orthorhombic InSr₆Ge₂ (space group Immm); ML-HSE06; predicted electronic band gap 0.00 eV
AgCrF4 (space group I4/mcm); ML-HSE06; predicted electronic band gap 3.86 eV
orthorhombic CuDyPbSe₃ (space group Pnma); ML-HSE06 (remark: 4f levels left out); predicted electronic band gap 1.99 eV
monoclinic AlGa₇Tl₂As₁₀ (space group P2₁); ML-HSE06; predicted electronic band gap 0.95 eV
monoclinic K₂ZnSe₂O₆ (space group P2₁); ML-GW (G0W0 from r2SCAN); predicted electronic band gap 7.06 eV
orthorhombic GeCd₅O₁₀B₂ (space group Pnma); ML-HSE06; predicted electronic band gap 2.84 eV
tetragonal NiNb₂O₆ (nickel niobate) (space group P4₂/mnm); ML-HSE06; predicted electronic band gap 3.68 eV
orthorhombic CdLaRbS₃ (space group Cmcm); ML-HSE06; predicted electronic band gap 3.55 eV
NbZn2FeSi2O10 (space group P-1); ML-HSE06; predicted electronic band gap 3.96 eV
trigonal FeMgKF₆ (space group P-31c); ML-HSE06; predicted electronic band gap 5.37 eV
LaMg2TaN4 (space group Pmmm); ML-DD-r2SCANH; predicted electronic band gap 2.96 eV
monoclinic Hg₃K₂Br₈ (space group Cm); ML-HSE06; predicted electronic band gap 3.24 eV
hexagonal MnLi₂H₉ (space group P-62m); ML-HSE06; predicted electronic band gap 4.88 eV
orthorhombic BeMg₅N₄ (space group Pmmn); ML-DD-r2SCANH with spin-orbit coupling; predicted electronic band gap 3.25 eV
LaSmSiO5 (space group I4/mmm); ML-HSE06 (remark: 4f levels left out); predicted electronic band gap 5.73 eV
monoclinic C₁₇H₂₀O (space group Cc); ML-GW (G0W0 from r2SCAN); predicted electronic band gap 5.80 eV